Estimates from a network trained on simulations for materials that may not exist

The S–Se antisite pair in Mo2SeS3 (P-6m2, no. 187) (charge: 0) was studied in ML-r2SCAN+rVV10, where its energy required to interchange two atoms on nearby lattice sites equals -0.17 eV.
Within ML-r2SCAN+rVV10 with HSE06 band edges, the Fe (110)/SrCN2 (01-12) interface (remark: this method failed a lab check) is found to have an Ec − EF at the interface of 1.48 eV.
SnLa4Ti4O15 (P-3c1, no. 165) was studied in ML-DFT (r2SCAN), where its static εr equals 95.
Within ML-DFT (r2SCAN), Lu3Si5 (Fdd2) is found to have a shear modulus μ of 61 GPa.
Within ML-r2SCAN+rVV10, the Ru (0001)/K2NiF4-type Sr2TiO4 (001) interface (remark: this method failed a lab check) is found to have a work of interfacial separation per unit area of 1.03 J/m2.
Within ML-HSE06+SOC, the Ga0.1875In0.8125As/InAs heterojunction (substrate: GaAs(001)) (remark: this method failed a lab check) is found to have a conduction band step from the first layer to the second layer of -0.05 eV.
melt-quenched amorphous (Y2O3)0.454(PbO)0.462(Bi2O3)0.085 was studied in ML-r2SCAN+rVV10 (remark: a learned potential made the glass), where its formation energy per atom (E_form) equals -2.82 eV/atom.
A neutral sulfur vacancy defect (Vac_S) in Mg5CrS6 (C2/m, no. 12) (S-rich) was studied in ML-HSE06+D3, where its formation energy E_f equals 4.14 eV.
Lu_i diffusion in LuCu4Be (R3m, no. 160) (path: the easiest) was studied in ML-r2SCAN on a learned potential's paths, where its migration barrier Em equals 0.76 eV.
melt-quenched amorphous (Sc2O3)0.342(SiO2)0.51(MgO)0.148 was studied in ML-DFT (r2SCAN) (remark: a learned potential made the glass), where its formation energy per atom (ΔEf) equals -3.29 eV/atom.
Within ML-DFT (r2SCAN), NaAcOSe (P4/nmm) is found to have a static εr of 14.2.
Within ML-DFT (r2SCAN), Ca3S2O9 (P63/mmc) is found to have an electron effective mass of 0.68 mₑ.
Within ML-r2SCAN+rVV10 with HSE06 band edges, a film of K2O (110) on c-BN (100) is found to have a valence band step from the substrate to the film of -0.69 eV.
Within ML-r2SCAN+rVV10 with HSE06 band edges, the Sr (111)/wurtzite-type GaN (10−10) interface is found to have an Ec − EF at the interface of 1.08 eV.
melt-quenched amorphous Si23Te22Se55 was studied in ML-r2SCAN+rVV10 (remark: a learned potential made the glass), where its formation energy per atom (E_form) equals -0.23 eV/atom.
Within ML-RPBE, the (301) surface of VNiIrGa (I4/mmm) is found to have a RPBE ΔE_ads(*H) of -0.56 eV.
La3BaO6 (0 1 0) (Cmc2_1, no. 36) was studied in ML-DFT (r2SCAN), where its γ_surf equals 0.65 J/m2.
Within ML-DFT (r2SCAN), ScHf2TaCo4Sb4 (P-42m, no. 111) is found to have a shear modulus μ of 86 GPa.
Within ML-HSE06+SOC, the Al0.9375In0.0625N/AlSb heterojunction (substrate: GaN(0001)) (remark: this method failed a lab check) is found to have a conduction band step from the first layer to the second layer of -0.74 eV.
Within ML-r2SCAN+rVV10, the TiTe2–1L-ZrS2 interface is found to have an unrelaxed work of adhesion of 0.26 J/m2.
Within ML-r2SCAN+rVV10, Fd-3m Si(110) on P4/nmm SnO(001) (remark: this method failed a lab check) is found to have an interface separation energy of 0.92 J/m2.
Nb6PtIn (Pm-3) was studied in ML-DFT (r2SCAN), where its bare plasma frequency ωpl equals 3.10 eV.
Within ML-r2SCAN+rVV10, Cu2ZnBr4 (I-43m, no. 217) is found to have a hole effective mass of 3.7 mₑ.
Zr4Sn2S (R-3m, no. 166) was studied in ML-DFT (r2SCAN), where its bare plasma frequency ωpl equals 2.69 eV.
Within ML-DFT (r2SCAN), Cu2SnO3 (5 1 0) (Cmc2_1, no. 36) is found to have an E_vac − EF of 5.01 eV.
Within ML-r2SCAN on a learned potential's paths, P migration by the interstitial mechanism in Zr3P4 (Cmcm) (path: the easiest) is found to have a migration barrier Em of 0.89 eV.
Within ML-DFT (PBEsol), Mg4Hf4Zr8N16H (I4mm, no. 107) is found to have a shear modulus μ of 170 GPa.
Within ML-DFT (r2SCAN), ScPd7P2 (I4/mmm) is found to have a ΔHf of -0.70 eV/atom.
Within ML-r2SCAN+rVV10 with HSE06 band edges, a film of ScAuSn (110) on SiO2 (100) (I-42d) is found to have a valence band step from the substrate to the film of 5.14 eV.
C13H11Cl2NO2S (1 -2 0) (P-1, no. 2) (from the bulk band edges) was studied in ML-hybrid DFT (HSE06), where its ionization energy equals 6.35 eV.
Within ML-HSE06+D3, Bi3Ga5O12 (Ia-3d, no. 230) is found to have an estimated band gap Eg of 4.40 eV.
BaNiTeS3 (C2/m) was studied in ML-hybrid DFT (HSE06), where its estimated band gap Eg equals 1.33 eV.